Rough figures, taken from calculations and perturbed at random.

Approximate r²SCAN | the AlAs/GaAs(001) heterojunction | valence band offset (AlAs relative to GaAs) | -0.32 eV
As for diffusion of interstitial P in ordered zinc blende GaInAs<sub>2</sub> (P-4m2, q = +1), the migration energy barrier E<sub>m</sub> parallel to the (0 0 1) plane with approximate r²SCAN comes out at about 1.12 eV.
For the Os(0001)/monolayer SnO junction, the unrelaxed W<sub>sep</sub> expected from approximate r2SCAN+rVV10 is 2.0 J m-2.
[approximate r²SCAN] The per-defect segregation energy for a Σ9(114) grain boundary in Mo with O at interstitial site 1 and C at interstitial site 3 is -2.1 eV.
The short answer is that the approximate r²SCAN migration energy barrier E<sub>m</sub> parallel to the (0 0 1) plane for diffusion of interstitial Si in tetragonal stannous oxide (P4/nmm, q = 0) (remark: In r2SCAN a form with the displaced host atom further from the guest, or the host further rearranged, lies up to 0.2 eV below the lowest compact form; In r2SCAN, at the lowest form, the triplet lies only +0.07 eV from the closed shell before it relaxes, and no path was calculated in it) is 1.7 eV.
In the approximate HSE description of B in place of Ga or In at the interface of In0.25Ga0.75As on GaAs(001) (1.56×10¹⁴ per cm²), the change in the band discontinuities ΔE<sub>v</sub> and ΔE<sub>c</sub> (In<sub>0.25</sub>Ga<sub>0.75</sub>As minus GaAs) is 0.01 eV.
The approximate r2SCAN+rVV10 value of the unrelaxed W<sub>sep</sub> for the TaSe<sub>2</sub>/monolayer PtTe<sub>2</sub> junction is 0.76 J m-2.
For C migration by the interstitial mechanism in BN (P63/mmc, hexagonal, charge 0, unpaired electrons: 2), we find the approximate r²SCAN upper bound on the 3D migration barrier to be 2.37 eV.
If approximate HSE is used for N on O's site next to Sc on Hf's site in HfO2 (Pca21), the resulting E<sub>bind</sub> (positive means attraction) for neutral pair from neutral constituents is about 1.44 eV.
Approximate r2SCAN (Ansatz, on VASP's structure) | In for Si in the film (site 1, with 4 Ti and 3 Si as neighbours) at a contact of amorphous Ti0.50Si0.50 on Si, sample 3 | Φ<sub>Bn</sub> shift | 0.2 eV
In approximate r²SCAN, the lowest calculated energy vs. the NN pair (charge -2, separation 4.06 Å) associated with the N<sub>O</sub>-N<sub>O</sub> complex in zirconium orthosilicate (ZrSiO<sub>4</sub>) (I4<sub>1</sub>/amd) is about -0.19 eV.
The entry for a Σ11(332) GB in Cu with interstitial P at site 1 records the approximate r²SCAN per-defect segregation energy as -0.3 eV.
Approximate r²SCAN predicts the (-2/-1) double acceptor level above the valence band for N on O's site next to Zr on Al's site in alpha-Al2O3 (R-3c) to be about 7.02 eV.
What does approximate HSE give for the E<sub>bind</sub> (positive means attraction) for (Li<sub>Zn</sub>–V<sub>Zn</sub>)<sup>×</sup> formed from Li<sub>Zn</sub>′ + V<sub>Zn</sub><sup>•</sup> of the Li<sub>Zn</sub>-V<sub>Zn</sub> complex in indium gallium zinc oxide (InGaZnO<sub>4</sub>) (P2/m, ordered arrangement of the alloy atoms) (remark: the host may rearrange around Li_Zn–v_Zn(0); the host may rearrange around v_Zn(+1); a lower state of v_Zn(+1) may be missing)? about 0.32 eV.
The value we adopt for the approximate HSE E<sub>bind</sub> (positive means attraction) for neutral pair from neutral constituents of the Cd<sub>Ga</sub>-Cd<sub>Ga</sub> complex in wurtzite gallium(III) nitride is about 0.37 eV.
In approximate r2SCAN+rVV10 with HSE06 band edges, the conduction band offset (GeBi<sub>2</sub>Te<sub>4</sub> relative to HfSe<sub>2</sub>) associated with a bilayer with GeBi<sub>2</sub>Te<sub>4</sub> on top of HfSe<sub>2</sub> is -0.2 eV.
The predicted (-3/-1) transition level above the valence band for B on Si's site next to interstitial O in beta-Si3N4 (P63/m) (remark: the host may rearrange around B_Si–O_i(-3); B_Si–O_i can rearrange into a lower defect), using approximate r²SCAN, is about 2.32 eV.
